Surrogate-model predictions

According to estimated DFT-HSE06, a pair made of F on the N site and a Ga interstitial (F_{N}–Gaᵢ) in wurtzite GaN [P6₃mc, no. 186] has an association energy for EF = Ev + Eg/2 (positive if bound) of -0.5 eV.